Output of a DFT surrogate for possibly hypothetical materials (not simulated directly):

Sr4CrN4 in Pnma; ML-r2SCAN; electron effective mass m* 2.54 m_0
amorphous indium-yttrium-selenium (36 at.% In, 7 at.% Y and 57 at.% Se); ML-r2SCAN+rVV10 (remark: a learned potential made the glass); Young's modulus E 38.9 GPa
amorphous SiO2/HfO2 with a mixed-oxide dipole layer (75% Ti, 25% Gd); ML-r2SCAN (remark: a learned potential made the glass; this method failed a lab check; the HfO2 is largely crystalline); threshold voltage shift -0.142 V
a-Ge-Ti-Te-Nb-O (cation ratio Ge:Ti:Te:Nb = 41:22:19:18); ML-r2SCAN+rVV10 (remark: a learned potential made the glass); formation energy -2.15 eV atom⁻¹
Pd4Se(100) on a cubic HfO2(111) substrate; ML-r2SCAN+rVV10 with HSE06 band edges (remark: this method failed a lab check); n-type Schottky barrier height 2.32 eV
molybdenum, Y as a dilute alloying solute; ML-r2SCAN; enthalpy of solution from the pure element 1.68 eV
amorphous tellurium-selenium (14 at.% Te and 86 at.% Se); ML-r2SCAN with HSE06's shift (remark: a learned potential made the glass; this method failed a lab check); predicted E_Tauc 1.18 eV
Ca6Zn5Sn in Immm, (010) surface plane; ML-r2SCAN; r²SCAN adsorption energy of H -0.58 eV